Estimated by a model fitted to DFT

Q: What does estimated r2SCAN give for Te on the O site paired with a O vacancy, q = +2 in HfO2 (monoclinic)?
A: The migration barrier is 2.94 eV.

Task: estimate the ML-estimated HSE06 result for the Ta_Al-Zr_Al complex in sapphire (Al2O3).
Answer: charge-conserving binding energy for Ta_Al(0) + Zr_Al(0) → Ta_Al–Zr_Al(0) 1.52 eV